Q: What does ML-r²SCAN give for rhombohedral BiAlO3 [R-3, No. 148]?
A: The high-frequency relative permittivity is 3.86.